Estimates for ideal, clean interfaces

film of MgAu(110) (Pm-3m) on SrF2(110) (Fm-3m) | ML-r²SCAN+rVV10 (remark: this method failed a lab check: work of separation) | work of separation W_sep: 0.6 J m⁻²
film of Cu3Al(001) (Pmmn) on ScSb(100) (Fm-3m) | ML-r²SCAN+rVV10 | work of separation W_sep: 1.76 J m⁻²
film of CoPt(100) (P4/mmm) on CdBr2(0001) (P63mc) | ML-r²SCAN+rVV10 (remark: this method failed a lab check: work of separation) | work of separation W_sep: 0.56 J m⁻²
film of TaGe2(10-10) (P6222) on Ca4As2O(103) (I4/mmm) | ML-r²SCAN+rVV10 (remark: this method failed a lab check: work of separation) | work of separation W_sep: 1.68 J m⁻²
film of W(110) (Pm-3n) on KYS2(10-14) (R-3m) | ML-r²SCAN+rVV10 (remark: this method failed a lab check: work of separation) | work of separation W_sep: 1.41 J m⁻²
film of ZnS(100) (F-43m) on LaGaO3(001) (Pnma) | ML-r²SCAN+rVV10 | work of separation W_sep: 0.93 J m⁻²
film of Mo2N(001) (I41/amd) on Sb2Te3(0001) (R-3m) | ML-r²SCAN+rVV10 (remark: this method failed a lab check: work of separation) | work of separation W_sep: 1.64 J m⁻²
film of RuAl(100) (Pm-3m) on VTc(100) (Pm-3m) | ML-r²SCAN+rVV10 | work of separation W_sep: 8.68 J m⁻²
film of Ca2SiO4(110) (Pnma) on GeO2(101) (P42/mnm) | ML-r²SCAN+rVV10 | work of separation W_sep: 0.61 J m⁻²
film of BAs(100) (F-43m) on Ba2ZnAs2(010) (Ibam) | ML-r²SCAN+rVV10 | work of separation W_sep: 1.35 J m⁻²
Sc(0001) on a Sr-ended SrMoO3(001) substrate | ML-r²SCAN+rVV10 (remark: this method has passed no lab check, and failed one on pairs that react) | work of separation W_sep: 1.86 J m⁻²
Pnma NiSi(001) on C2/m TiO(20-1) | ML-r²SCAN+rVV10 | work of separation W_sep: 2.57 J m⁻²
film of Co2MnSi(110) (Fm-3m) on Cs2PtC2(10-10) (P-3m1) | ML-r²SCAN+rVV10 (remark: this method failed a lab check: work of separation) | work of separation W_sep: 0.6 J m⁻²
Cu(001) on a K-ended KMgF3(001) substrate | ML-r²SCAN+rVV10 (remark: this method failed a lab check: a work of adhesion's change between two substrates) | work of separation W_sep: 0.3 J m⁻²
film of Cr3Si(100) (Pm-3n) on Pt(111) (Fm-3m) | ML-r²SCAN+rVV10 | work of separation W_sep: 4.9 J m⁻²
P63/mcm Ti5Si3(0001) on R-3m RbTbSe2(0001) | ML-r²SCAN+rVV10 (remark: this method failed a lab check: work of separation) | work of separation W_sep: 0.52 J m⁻²